Task: estimate the ML model of a dielectric-dependent hybrid with spin–orbit coupling result for the interface of β-AlGa0.75In0.25O3 with β-Ga1.5In0.5O3 grown on β-Al0.5Ga1.5O3(−201) (remark: this method failed a lab check).
Answer: conduction-band offset (β-In0.5Ga1.5O3 minus β-AlIn0.25Ga0.75O3) -0.8 eV

Q: What does ML-r2SCAN meta-GGA give for melt-quenched amorphous Ta2O5–ZrO2–Nb2O5–Bi2O3 (27.6 mol% Ta2O5, 42.5 mol% ZrO2, 18.1 mol% Nb2O5, 11.8 mol% Bi2O3) (remark: a learned potential made the glass)?
A: The static k value is 22.

Q: What does ML-G0W0 with spin-orbit coupling give for SrY3Si8CN13 in P3?
A: The predicted energy band gap is 4.8 eV.

Task: estimate the ML-r²SCAN+rVV10 on a learned potential's paths result for Al migration by the vacancy mechanism in AlSb2Te in Pmn21 (path: the easiest).
Answer: migration energy ΔE_m 1.1 eV

Q: What does ML-r2SCAN meta-GGA give for amorphous Al74La17Zr9 oxide (remark: a learned potential made the glass)?
A: The static k value is 13.

Q: What does ML-r²SCAN+rVV10 with HSE06 band edges give for the single-layer GaSe/TiTe2 interface (remark: this method failed a lab check)?
A: The n-type Schottky barrier height is 1.6 eV.

Q: What does ML-r2SCAN meta-GGA give for amorphous Zr58Co30Ni12 (remark: a learned potential made the glass; the modulus is about 15% above a fully relaxed glass's)?
A: The modulus of elasticity in tension is 81 GPa.

Q: What does ML-r²SCAN+rVV10 with HSE06 band edges give for MoSi2(001) deposited on NaYS2(10-11) (remark: this method failed a lab check)?
A: The n-type Schottky barrier height is 0.9 eV.